Learned estimates of DFT results for possibly hypothetical materials (not first-principles results).

compound	space group	theory	ab-plane hole mass [m_e]
MgZnSnF6	P312	ML-r²SCAN+U	1.44